Machine-learning estimates, not calculations

rutile GeO2, complex of an interstitial K atom and Mn occupying one Ge site at nearest-neighbour separation by ML-HSE06 (remark: shallow levels aren't counted) -> (+1/0) level measured from the valence band maximum 2 eV
monoclinic HfO2, nearest-neighbour pair of Re substituting for Hf and interstitial N by ML-HSE06 (remark: shallow levels aren't counted) -> ε(+6/+5) referenced to the valence band edge 0.49 eV
monoclinic ZrO2, nitrogen replacing an oxygen atom paired with interstitial chromium by ML-HSE06 (remark: shallow levels aren't counted) -> thermodynamic charge transition level (+7/+5) from the valence band 1 eV
4H-SiC, first-neighbour pair formed by a single Ta atom replacing C and a single C atom replacing Si by surrogate HSE06 (remark: shallow levels aren't counted) -> thermodynamic charge transition level (+1/0) from the valence band 2.32 eV
quartz (SiO2) (space group P3221), phosphorus replacing a silicon atom paired with a copper interstitial by ML-estimated HSE06 (remark: shallow levels aren't counted) -> position of the 0/-2 level above the VBM 7.15 eV
rutile (TiO2), Na on Ti's site next to Y on Ti's site by estimated HSE06 (remark: shallow levels aren't counted) -> transition level above valence band (0/-1) 0.49 eV
bixbyite In2O3 (space group Ia-3), interstitial H and As at a site normally held by In side by side by ML-predicted HSE06 (remark: shallow levels aren't counted) -> +3/+1 level, VBM-referenced 1.78 eV
crystalline InGaZnO4, with Ga and Zn ordered in rows, tin on the zinc site paired with substitutional titanium on the gallium sublattice by surrogate HSE06 (remark: shallow levels aren't counted) -> position of the +2/+1 level above the VBM 2.88 eV
HfZrO4 (space group Pc), Cd on Zr's site next to P on Zr's site, an ordered alloy by ML-predicted HSE06 (remark: shallow levels aren't counted) -> +2/+1 charge-state transition energy above the VBM 0.43 eV
α-GaN, C on Ga's site next to interstitial Li by surrogate HSE06 (remark: shallow levels aren't counted) -> ε(+2/+1) referenced to the valence band edge 2.86 eV
α-Al2O3, F_i interstitial next to an extra, interstitial Fe atom by ML-estimated HSE06 (remark: shallow levels aren't counted) -> E(+1/0) − E_VBM 3.72 eV
tungstenite (WS2) (space group P63/mmc), interstitial nitrogen beside interstitial copper by ML-estimated HSE06 (remark: shallow levels aren't counted) -> transition level above valence band (+1/0) 0.15 eV
diamond cubic Si, complex of zinc at a substitutional site and vanadium at a substitutional site by estimated HSE06 (remark: shallow levels aren't counted) -> (0/−1) acceptor level above the valence band 0.3 eV
h-boron nitride (space group P6<sub>3</sub>/mmc), vanadium interstitial paired with fluorine incorporated on the nitrogen sublattice by surrogate DFT-HSE06 (remark: shallow levels aren't counted) -> transition level above valence band (+4/+2) 0.96 eV